Machine-learning estimates for known or invented materials (not simulated directly).

1. V$_{2}$SrO$_{4}$ (space group Pbcm): ML-r²SCAN+U effective mass (holes) 5 m0
2. orthorhombic gadolinium aluminate (100)/rhombohedral lithium cobalt oxide (10-14): ML-r²SCAN+rVV10 (remark: this method failed a lab check) interfacial work of separation 1.6 J/m^2
3. ScB$_{2}$ on O-terminated diamond(110): ML-r²SCAN with HSE06 band edges (remark: this method failed a lab check) electron barrier height 3.3 eV
4. Ga$_{2}$InBiS$_{6}$ (space group C2/c): ML-r²SCAN and r²SCAN+rVV10 ion-clamped dielectric constant 7.6
5. InHf$_{3}$N (space group C2/m): ML-r2SCAN meta-GGA predicted band gap 0.0 eV
6. Bi$_{2}$La$_{3}$S (space group Immm): ML-r2SCAN meta-GGA predicted band gap 0.0 eV
7. Fm-3m Al(111) on P63/mmc Na3P(0001): ML-r²SCAN+rVV10 with HSE06 band edges (remark: this method failed a lab check) electron barrier height 0.1 eV
8. Tl(0001)/zinc blende-structured SiC(110): ML-r²SCAN+rVV10 (remark: this method failed a lab check) interfacial work of separation 1.3 J/m^2
9. LaCaAl glass (atomic ratio La:Ca:Al = 48:43:9): ML-r2SCAN meta-GGA (remark: a learned potential made the glass) energy of formation from the elements 0.0 eV/atom
10. Na$_{0.5}$K$_{0.5}$TaO$_{3}$–KTaO$_{3}$ heterointerface, pseudomorphic on PbZr$_{0.5}$Hf$_{0.5}$O$_{3}$(001): an ML model of a dielectric-dependent hybrid + spin-orbit coupling (remark: this method failed a lab check) barrier height for holes going from K$_{0.5}$Na$_{0.5}$TaO$_{3}$ to KTaO$_{3}$ 0.0 eV
11. PbGeSe$_{2}$ (space group P2$_{1}$3): ML-r²SCANh ion-clamped dielectric constant 12
12. Au$_{3}$MgZr$_{3}$ (space group C2/m): ML-r2SCAN meta-GGA predicted band gap 0.0 eV